YAgO$_2$ (Pna2$_1$), neutral Ag-site vacancy, μ_Ag at the Ag-rich limit | ML-r2SCAN | formation energy E$_f$ 0.9 eV
In8SbP7 (F-43m), neutral P vacancy, P-rich | ML-r2SCAN+rVV10 | formation energy E$_f$ 2.7 eV
Ru$_3$Zn (Pm$\bar{3}$m), neutral Ru-site vacancy, μ_Ru at the Ru-rich limit | ML-r2SCAN | formation energy E$_f$ 1.2 eV
Ti$_3$WO$_{14}$P$_2$ (P1), neutral P-site vacancy, μ_P at the P-rich limit | ML-r2SCAN | formation energy E$_f$ 11.8 eV
CoZr$_2$Sb$_2$ (Pmc2$_1$), neutral Co-site vacancy, μ_Co at the Co-rich limit | ML-r2SCAN+rVV10 | formation energy E$_f$ 0.3 eV
AlNi$_{10}$Si$_9$N$_{20}$ (I$\bar{4}$), neutral N-site vacancy, μ_N at the N-rich limit | ML-r2SCAN | formation energy E$_f$ 1.7 eV
In$_2$Mg$_5$ (Ibam), neutral Mg-site vacancy, μ_Mg at the Mg-rich limit | ML-r2SCAN | formation energy E$_f$ 0.5 eV
Al$_{10}$BaAs$_6$Se$_7$ (Cm), neutral Al-site vacancy, μ_Al at the Al-rich limit | ML-r2SCAN+rVV10 | formation energy E$_f$ 3.4 eV
Ag$_2$K$_2$GeS$_4$ (Fddd), neutral S-site vacancy, μ_S at the S-rich limit | ML-r2SCAN+rVV10 | formation energy E$_f$ 1.8 eV
Ca2Fe2O5 (Pnma), neutral Fe vacancy, Fe-rich | ML-r2SCAN+U | formation energy E$_f$ 5.7 eV
Ba7Sr7Mn2O16 (Fm-3m), neutral O vacancy, O-rich | ML-r2SCAN+rVV10 | formation energy E$_f$ 6.1 eV
silver aluminum disulfide (AgAlS$_2$) (P$\bar{1}$), neutral Ag-site vacancy, μ_Ag at the Ag-rich limit | ML-r2SCAN+rVV10 | formation energy E$_f$ 1.0 eV